the interface between MnSi and AlGaN2(10-10) was studied in ML-r2SCAN with HSE06 band edges (remark: this method failed a lab check), where its Schottky barrier to the conduction band equals 1.6 eV.
Within ML-r2SCAN with HSE06 band edges, ScPt3 on GaN(10-10) (remark: this method failed a lab check) is found to have a Schottky barrier to the conduction band of 1.0 eV.
Within ML-r2SCAN with HSE06 band edges, Mo3Ga on H-terminated diamond(110) (remark: this method failed a lab check) is found to have a Schottky barrier to the conduction band of 4.9 eV.
Within ML-r2SCAN with HSE06 band edges, the interface between Gd3Si5 and AlP(110) (remark: this method failed a lab check; 4f levels left out) is found to have a Schottky barrier to the conduction band of 0.6 eV.
the interface between Ti2AlC and SiGe(110) was studied in ML-r2SCAN with HSE06 band edges (remark: this method failed a lab check), where its Schottky barrier to the conduction band equals 0.5 eV.
the interface between LaS and 3C-SiC(100) was studied in ML-r2SCAN with HSE06 band edges (remark: this method failed a lab check), where its Schottky barrier to the conduction band equals 0.7 eV.
ZrSi on ZnO(000-1) was studied in ML-r2SCAN with HSE06 band edges (remark: this method failed a lab check), where its Schottky barrier to the conduction band equals 0.1 eV.
Sc on α-Ga2O3(11-20) was studied in ML-r2SCAN with HSE06 band edges (remark: this method failed a lab check), where its Schottky barrier to the conduction band equals 0.3 eV.